Values estimated by a neural network for possibly hypothetical materials (not simulated directly).

1. monolayer SnSe on TaC(100): ML-r2SCAN+rVV10 unrelaxed work of separation W_sep 0.85 J m-2
2. monolayer SnO in contact with Pd(100): ML-r2SCAN+rVV10 unrelaxed work of separation W_sep 2.52 J m-2
3. monolayer Bi₂Se₃ in contact with AuAl₂(111): ML-r2SCAN+rVV10 unrelaxed work of separation W_sep 0.94 J m-2
4. monolayer HfSe₂ in contact with CoSi₂(111): ML-r2SCAN+rVV10 unrelaxed work of separation W_sep 0.53 J m-2
5. monolayer InSe in contact with NiTe₂: ML-r2SCAN+rVV10 unrelaxed work of separation W_sep 0.27 J m-2
6. monolayer MoS₂ in contact with Tl(0001): ML-r2SCAN+rVV10 unrelaxed work of separation W_sep 0.50 J m-2
7. monolayer MoSSe (S side down) on Y(10-10): ML-r2SCAN+rVV10 unrelaxed work of separation W_sep 3.02 J m-2
8. monolayer MoSe2 on Pb(100): ML-r2SCAN+rVV10 unrelaxed work of separation W_sep 0.38 J m-2
9. monolayer MoSe2 on Pd(110): ML-r2SCAN+rVV10 unrelaxed work of separation W_sep 1.47 J m-2
10. monolayer MoTe₂ in contact with NiSi₂(110): ML-r2SCAN+rVV10 unrelaxed work of separation W_sep 0.40 J m-2
11. monolayer PbI₂ in contact with Ni(111): ML-r2SCAN+rVV10 unrelaxed work of separation W_sep 0.59 J m-2
12. monolayer SnS₂ in contact with Ti₂CCl₂: ML-r2SCAN+rVV10 unrelaxed work of separation W_sep 0.23 J m-2
13. monolayer WSSe (Se side down) in contact with Sb(0001): ML-r2SCAN+rVV10 unrelaxed work of separation W_sep 0.25 J m-2
14. monolayer ZrS₃ in contact with 1T-TaS₂: ML-r2SCAN+rVV10 unrelaxed work of separation W_sep 0.28 J m-2
15. monolayer BiOI in contact with MoSi₂(110): ML-r2SCAN+rVV10 unrelaxed work of separation W_sep 0.59 J m-2
16. monolayer TiS₃ in contact with WSi₂(110): ML-r2SCAN+rVV10 unrelaxed work of separation W_sep 1.90 J m-2